Machine-learning estimates, not calculations

| Formula | Method | Work of separation (WoS) [J m⁻²] |
|---|---|---|
| Im-3m W(111) on P6/mmm YSi2(10-11) | ML-r2SCAN+rVV10 | 3.9 |